{"compound": "Ni3NbSe4 (nickel niobium selenide)", "space_group": "P-43m", "method": "ML-HSEsol", "predicted min. direct gap [eV]": 1.54}